ML-r2SCAN with HSE06 band edges predicts that N<sub>O</sub> in LiCuCO<sub>3</sub> (P2<sub>1</sub>/c, monoclinic) (remark: further charges may be stable) has an acceptor ionization energy (0/−) of 1.39 eV. ML-DFT (r2SCAN) predicts that the Zr<sub>3</sub>W–HfO<sub>2</sub> interface, with 4.5 interfacial O atoms per nm² (remark: a learned potential made the glass) has an unrelaxed work of separation of 3.50 J/m2. ML-HSE06 + SOC gives GaAs/In0.375Ga0.625P on In0.5Ga0.5P(001) (remark: this method failed a lab check) a VBO (GaAs − In<sub>0.375</sub>Ga<sub>0.625</sub>P) of 0.43 eV. ML-DFT (r2SCAN) predicts that Sc<sub>4</sub>Pd<sub>3</sub>Ga<sub>16</sub> (P4/mmm, tetragonal) has a Drude plasma frequency of 3.53 eV. ML-RPBE predicts that the Sr<sub>3</sub>V<sub>9</sub>In<sub>3</sub>Fe<sub>3</sub>Ag<sub>2</sub> (001) surface (Cmcm, orthorhombic) has a RPBE-calculated adsorption energy E<sub>ads</sub> for CO of -0.67 eV. ML-r2SCAN+rVV10 predicts that the Al<sub>3</sub>Ga<sub>3</sub>Bi<sub>2</sub>Sb<sub>6</sub> (10-1) surface (P-1, triclinic) has a surface formation energy of 0.56 J/m2. ML-r2SCAN+U gives Rb<sub>2</sub>V<sub>9</sub>MoPb<sub>6</sub>Cl<sub>5</sub>O<sub>28</sub> (I4mm, tetragonal) a shear modulus G of 26.5 GPa. ML-DFT (r2SCAN) gives Rb<sub>4</sub>BeO<sub>5</sub> (I4/m, tetragonal) an estimated band-gap energy of 2.38 eV. ML-r2SCAN with HSE06 band edges predicts that LaB<sub>6</sub> on CdZnTe<sub>2</sub>(110) (remark: this method failed a lab check) has a Schottky barrier Φ<sub>n</sub> of 0.54 eV. ML-DFT (r2SCAN) predicts that the Th<sub>3</sub>Zr<sub>3</sub>N<sub>8</sub> (010) surface (Pmmn, orthorhombic) has an ionization potential (IP) of 4.11 eV. ML-r2SCAN+rVV10 predicts that the (11-20) surface of CsKSc2Tl4S6 (R3m) has an ionization potential (IP) of 4.33 eV. ML-r2SCAN+rVV10 gives C<sub>14</sub>H<sub>18</sub>I<sub>2</sub>N<sub>6</sub>O<sub>6</sub> (P-1, triclinic) an average electron effective mass of 6.3 mₑ. ML-HSE06 + SOC gives In0.1875Ga0.8125P/In0.625Ga0.375As on GaSb(001) (remark: this method failed a lab check) a CBO (In<sub>0.625</sub>Ga<sub>0.375</sub>As − In<sub>0.1875</sub>Ga<sub>0.8125</sub>P) of -0.43 eV. ML-r2SCAN with HSE06 band edges predicts that S on Zn's site in Zn2TeS (Cm) (remark: further charges may be stable) has a charge-state transition level (+/0) referenced to the VBM of 0.22 eV. ML-DFT (r2SCAN) predicts that Ba6Zn7F26 (C2/m) (remark: without LO-TO splitting) has a highest optical phonon frequency at Γ of 500 cm^-1. ML-HSE06 with spin-orbit coupling where it matters, over all directions gives C<sub>16</sub>H<sub>14</sub>N<sub>4</sub>O<sub>3</sub>S (P-1, triclinic) an average electron effective mass of 7.0 mₑ.